Rough figures, taken from calculations and perturbed at random.

The value we adopt for the approximate HSE06 + SOC conduction-band edge of the second layer above that of the first layer of the InSb0.5As0.5/Ga0.9375Al0.0625Sb heterojunction, strained to GaSb (001) is about 0.67 eV.
For a system consisting of the Ga0.8125Al0.1875N/Al0.75In0.25N heterojunction, strained to GaN (0001), the approximate HSE06 + SOC conduction-band edge of the second layer above that of the first layer is about -0.2 eV.
According to approximate HSE06 + SOC, the conduction-band edge of the second layer above that of the first layer for the Ga0.0625In0.9375As/AlSb heterojunction, strained to GaSb (001) equals about 1.32 eV.
For the InAs/In0.9375Al0.0625As0.4375P0.5625 heterojunction, strained to InAs (001), the conduction-band edge of the second layer above that of the first layer at the approximate HSE06 + SOC level of theory is about 0.35 eV.
System: the Zn0.3125Mg0.6875S0.6875Se0.3125/Mg0.1875Zn0.8125Se heterojunction, strained to GaAs (001); functional: approximate HSE06 + SOC; conduction-band edge of the second layer above that of the first layer: about -0.29 eV.
Here the conduction-band edge of the second layer above that of the first layer for the Cd0.9375Zn0.0625Te/Cd0.6875Hg0.3125Te heterojunction, strained to CdTe (001) is given by approximate HSE06 + SOC as -0.7 eV.
The approximate dielectric-dependent hybrid + SOC functional places the conduction-band edge of the second layer above that of the first layer for the Pb0.5Sr0.5SnO3/LaScO3 heterojunction, strained to LaScO3 (001) (remark: this method failed a lab check: barrier for electrons) at about 2.3 eV.
The approximate dielectric-dependent hybrid + SOC conduction-band edge of the second layer above that of the first layer for the BaSnO3/KTaO3 heterojunction, strained to NdScO3 (001) (remark: this method failed a lab check: barrier for electrons) is 0.4 eV.
